Within ML-r²SCAN, CaTi<sub>2</sub>Co<sub>3</sub> [P4/mmm] is found to have a bulk modulus of 96 GPa. Within ML-HSE, a F dopant on a S site in zinc sulfide (ZnS) [F-43m] (remark: further charges may be stable) is found to have a transition level above valence band (+1/0) of 2.80 eV. β-Al0.75In0.5Ga0.75O3/β-Al0.25Ga1.75O3 on β-AlIn0.25Ga0.75O3(−201) was studied in an ML model of a dielectric-dependent hybrid + SOC (remark: this method failed a lab check), where its hole barrier from the first layer into the second equals 0.34 eV. B2 potassium bromide was studied in ML-HSE, where its predicted band gap equals 5.40 eV. The (100) surface of AlVO4 [I-43d] was studied in ML-r²SCAN, where its surface energy equals 0.80 J/m2. non-crystalline (ZnO)<sub>0.649</sub>(SnO<sub>2</sub>)<sub>0.22</sub>(In<sub>2</sub>O<sub>3</sub>)<sub>0.047</sub>(WO<sub>3</sub>)<sub>0.084</sub> was studied in ML-r2SCAN+rVV10 (remark: a learned potential made the glass), where its Young's modulus equals 100 GPa. Within ML-r²SCAN, BaLaTe<sub>4</sub> [Pmma] is found to have a plasma frequency of 3.95 eV. Within ML-r2SCAN+rVV10 with HSE06 band edges, I41md TaAs(001) on I-42d CaGeN2(001) (remark: this method failed a lab check) is found to have an electron barrier of 1.92 eV. Within ML-r²SCAN, the (10-10) surface of Mo3S4 [R-3] is found to have a work function of 5.41 eV. Li<sub>2</sub>Ca<sub>4</sub>TiO<sub>10</sub> [C2/m] was studied in ML-r²SCAN (remark: without LO-TO splitting), where its highest zone-center phonon equals 977 cm-1. C<sub>2</sub>H<sub>8</sub>Br<sub>3</sub>CuNO [P-1] was studied in ML-r2SCAN and r2SCAN+rVV10, where its electronic permittivity equals 3.60. Within ML-r2SCAN+rVV10, a-Ag<sub>83</sub>Ga<sub>17</sub> (at.%) (remark: a learned potential made the glass) is found to have a density of 8.45 g/cm³. La<sub>4</sub>AgO<sub>7</sub> [Pnna] was studied in ML-r²SCAN, where its predicted band gap equals 0.50 eV. Within ML-r2SCAN+rVV10, amorphous La45W33Y22 oxynitride with 11% N (remark: a learned potential made the glass) is found to have a Young's modulus of 74 GPa. P6<sub>3</sub>/mmc Ti (0001) on Fm-3m CaSe (100) was studied in ML-r2SCAN+rVV10 with HSE06 band edges (remark: this method failed a lab check), where its electron barrier equals 0.14 eV. non-crystalline Si<sub>78</sub>H<sub>18</sub>B<sub>4</sub> (2.213 g/cc) was studied in ML-r²SCAN (remark: a learned potential made the glass), where its static dielectric constant equals 15.3.